None of the values below was calculated or measured; each is a machine-learned estimate of what the named method would yield. Some random noise has been added.

Applied to an interstitial B atom adjacent to a single Bi atom replacing Ge in Ge (Fd-3m), ML-predicted HSE06 gives the binding energy (energy released when two neutral defects form a neutral pair) as 0.6 eV.
The table lists the ML-predicted HSE06 vacancy-dopant cluster binding energy (amount by which the neutral cluster lies below all its isolated neutral parts) for the Be2GeV complex in Si (Fd-3m) as 3.5 eV.
The ML-predicted HSE06 pair binding energy (energy of the isolated neutral defects minus that of the neutral pair) for interstitial Ni immediately neighbouring a single vanadium atom replacing Si in SiGe, ordered as zinc blende (the real alloy is random) is 0.9 eV.
The entry for Ge (Fd-3m) containing an interstitial B atom attached to a vacancy decorated with three Be on adjacent substitutional sites (remark: all defects neutral) records the ML-predicted HSE06 interstitial-to-cluster binding energy as 3.1 eV.
Next is a defect pair in Si (Fd-3m) with a substitutional Mn atom next to one Mn atom in an interstitial position, where ML-predicted HSE06 puts the association energy (energy released on pairing, with all species neutral) at 2.2 eV.
ML-predicted HSE06 puts the interstitial binding energy (relative to the existing neutral cluster and a distant neutral interstitial, positive if bound) for an extra Ag atom between lattice sites attached to a vacancy whose nearest neighbours include three Sb in silicon at 2.9 eV.
For the neutral binding energy (referenced to the two isolated neutral defects, positive if pairing is favoured) for the first-neighbour pair formed by a single Ti interstitial and one Cu atom in an interstitial position in Si (Fd-3m), the ML-predicted HSE06 value is 0.82 eV.
Modelling the nearest-neighbour pair of substitutional As on the Ge site and Co on the Si sublattice in SiGe, ordered as zinc blende (the real alloy is random) with ML-predicted HSE06, one finds that the complex binding energy (sum of the two neutral formation energies minus that of the neutral pair) is 1.7 eV.
The neutral complex binding energy obtained with ML-predicted HSE06 for a substitutional Ti atom adjacent to substitutional Hf on the Si site in silicon is 2.2 eV.
As for a pair of adjacent defects in Si (Fd-3m) comprising one Cr atom in an interstitial position and Ta at an interstitial site, the binding energy (cost of moving the two defects far apart, all species neutral) with ML-predicted HSE06 comes out at 0.8 eV.
ML-predicted HSE06 predicts the defect-pair binding energy (all species neutral, positive for attraction) for the nearest-neighbour pair of Mn at an interstitial site and Zn at a site normally held by Si in SiGe to be 1.75 eV.
For reference, the ML-predicted HSE06 total vacancy-dopant binding energy for the Al2Bi2V cluster in germanium (remark: all defects neutral) is 4.49 eV.
With the ML-predicted HSE06 functional, the total association energy (energy released when the vacancy and all dopants come together, all species neutral) for a single Te2In2V defect in Ge (Fd-3m) works out to 6.5 eV.
Note that the ML-predicted HSE06 total association energy (energy released when the vacancy and all dopants come together, all species neutral) for a monovacancy with three Mg and one Sb substituted in its first shell in Ge is 5.0 eV.
ML-predicted HSE06 puts the neutral-interstitial binding energy for interstitial Ag attached to a monovacancy with four Si substituted in its first shell in germanium at 4.03 eV.
Property: total binding energy (neutral cluster relative to all its separate neutral parts, positive if bound); system: a cluster of two As and two Zn substituted next to a vacancy in Ge; ML-predicted HSE06 value: 5.2 eV.
ML-predicted HSE06 predicts the overall binding energy for the dopant-decorated vacancy In2GaV in silicon (remark: all defects neutral) to be 5.0 eV.
Entry for SiGe, ordered as zinc blende (the real alloy is random) containing one Al atom in place of a host Si atom and the Ge monovacancy as nearest neighbours: ML-predicted HSE06 pair binding strength (energy by which the neutral pair lies below its separate neutral constituents) = 1.3 eV.
